Surrogate-model predictions

[estimated r2SCAN+rVV10] LaOF(101) (P4/nmm)/CdS(111)A (F4̄3m): interfacial work of separation = 0.9 J/m²
[estimated r2SCAN+rVV10] V₃Sn(100) (Pm3̄n)/LaH₂(111) (Fm3̄m): interfacial work of separation = 2 J/m²
[estimated r2SCAN+rVV10] I4/mmm TiGa3(112) on R-3c CaCO3(10-14) (remark: this method failed a lab check: work of separation): interfacial work of separation = 0.7 J/m²
[estimated r2SCAN+rVV10] IrO₂(101) (P4₂/mnm)/BaMoO₄(101) (I4₁/a) (remark: this method failed a lab check: work of separation): interfacial work of separation = 1.1 J/m²
[estimated r2SCAN+rVV10] P21/m Nb2Se3(10-1) on P-3m1 Ni2In3(01-11): interfacial work of separation = 0.9 J/m²
[estimated r2SCAN+rVV10] NiSb(101̄1) (P6₃/mmc)/TaON(111) (P2₁/c) (remark: this method failed a lab check: work of separation): interfacial work of separation = 1.4 J/m²
[estimated r2SCAN+rVV10] Fm-3m NdSe(100) on I4/mcm Ta2Ni(110): interfacial work of separation = 2.7 J/m²
[estimated r2SCAN+rVV10] Pm-3m TaIr3(100) on P63/mmc Zr(10-10): interfacial work of separation = 5.9 J/m²